compound  space group  method  high-frequency dielectric constant ε∞
Na₄V₂Ni₂SeO₁₂  R3  ML-r²SCAN+U and HSE06  3.54